Compound, Space group, Case, Method, Remark, Result
amorphous Ti47Nb45Ta8 oxide, -, -, ML-r2SCAN+rVV10, a learned potential made the glass, material density 4.51 g/cm³
RbInSiTe4, Ima2, "(001) surface, from the bulk band edges", ML-DFT (r2SCAN), -, IP 4.16 eV
Al(001) on MoO3(100) (molybdite structure), -, -, ML-r2SCAN+rVV10 with HSE06 band edges, -, ΦBn 0.31 eV
Ag₃Ge₂, Cmcm, -, ML-DFT (r2SCAN), -, plasma energy 5.88 eV
ZrPd₁₂Sn₃, P4/mmm, -, ML-DFT (r2SCAN), -, estimated VBM–CBM gap 0.00 eV
"tantalum-silicon-phosphorus glass (38 at.% Ta, 9 at.% Si and 53 at.% P)", -, -, ML-DFT (r2SCAN), a learned potential made the glass, formation energy E_f -0.44 eV/atom
TiGeBi, P4/nmm, (001) surface, ML-DFT (r2SCAN), -, work function Φ 4.47 eV
cubic CuI (110)/orthorhombic BaPbO₃ (121) heterostructure, -, -, ML-r2SCAN+rVV10 with HSE06 band edges, -, barrier height for holes going from CuI to BaPbO₃ 0.80 eV
amorphous Ca0.7Sc0.3O1.15 on Ge7Sn, -, -, ML-r2SCAN with hybrid band edges, a learned potential made the glass; this method failed a lab check, conduction band offset (Ca₀.₇Sc₀.₃O₁.₁₅ relative to Ge₇Sn) 2.83 eV
cubic ZrO₂ (110)/hexagonal SrAgP (0001) heterostructure, -, -, ML-r2SCAN+rVV10 with HSE06 band edges, -, barrier height for holes going from ZrO₂ to SrAgP -4.53 eV
Nb₁₁N₁₂, P3̄1m, -, ML-DFT (r2SCAN), -, estimated VBM–CBM gap 0.00 eV
Au₂Pb in contact with InP (100), -, -, ML-DFT (r2SCAN), -, interfacial energy σ 0.41 J m-2
LaMo₅ReSe₂S₆, P1, -, ML-r2SCANh, -, static dielectric constant ε0 19.0
Rb₂Cu₂TeS (110), Pmmn, -, ML-DFT (r2SCAN), -, IP 3.43 eV
tetragonal NbP (001)/hexagonal V₂AlC (0001) interface, -, -, ML-r2SCAN+rVV10, this method failed a lab check, work of separation per unit area 5.08 J m-2
CaAl2O4, P21/m, C on O's site, ML-r2SCAN with HSE06 band edges, further charges may be stable, acceptor ionization energy (−/0) 3.36 eV